Estimated by a model fitted to DFT

Si (space group Fd-3m), migration of interstitial W, diamond-cubic, charge +1 by estimated r2SCAN -> hopping barrier for long-range diffusion 1.7 eV
HfZrO4 (space group Pc), interstitial H atom adjacent to As on the Zr sublattice, an ordered alloy by estimated HSE06 (remark: shallow levels aren't counted) -> distance of the +2/0 level below the conduction band 2.39 eV
HfO2, +1 state of Sc on interstitial sites, monoclinic by estimated r2SCAN -> migration energy 2.54 eV
zinc-blende ZnSe, nearest-neighbour configuration of an interstitial Cu atom and the C-on-Se substitution by ML-estimated HSE06 -> neutral-state association energy 2.94 eV